Surrogate-model predictions

ML-estimated r²SCAN+rVV10 predicts that P63/mmc Tm(0001) on Fd-3m ZrW2(111) has an interface separation energy of 3.9 J/m2.

ML-estimated r²SCAN+rVV10 predicts that zirconium monosilicide (001) on top of Ag$_2$ZnSiO$_4$(010) (remark: this method failed a lab check: work of separation) has an interface separation energy of 2.2 J/m2.

ML-estimated r²SCAN+rVV10 predicts that trivanadium silicide (110) on top of ruthenium(10-11) has an interface separation energy of 5.7 J/m2.

ML-estimated r²SCAN+rVV10 predicts that cobalt aluminide (110) deposited on N-ended tantalum nitride (0001) (tungsten carbide structure) (remark: this method has passed no lab check, and failed one on pairs that react) has a work of interfacial separation per unit area of 4.1 J/m2.

ML-estimated r²SCAN+rVV10 gives rhodium silicide (110) on top of PdCu$_3$(110) an interface separation energy of 3.4 J/m2.

ML-estimated r²SCAN+rVV10 predicts that tantalum nitride (10-11) [P-6m2] on top of cesium azide (110) (remark: this method failed a lab check: work of separation) has an interface separation energy of 0.9 J/m2.

ML-estimated r²SCAN+rVV10 predicts that trivanadium silicide (100) on top of iron rhodium (110) has an interface separation energy of 4.1 J/m2.

ML-estimated r²SCAN+rVV10 gives HfSiS(001) on top of HoTl(100) an interface separation energy of 1.7 J/m2.

ML-estimated r²SCAN+rVV10 gives indium(110) on top of lanthanum copper oxyselenide (100) (remark: this method failed a lab check: work of separation) an interface separation energy of 0.7 J/m2.

ML-estimated r²SCAN+rVV10 gives niobium-tin(100) on top of Ba$_2$ZrO$_4$(001) (remark: this method failed a lab check: work of separation) an interface separation energy of 1.4 J/m2.

ML-estimated r²SCAN+rVV10 predicts that tungsten disilicide (001) on top of calcium iodide (0001) (remark: this method failed a lab check: work of separation) has an interface separation energy of 0.3 J/m2.

ML-estimated r²SCAN+rVV10 predicts that cobalt aluminide (110) on top of silver subfluoride (01-11) has an interface separation energy of 2.2 J/m2.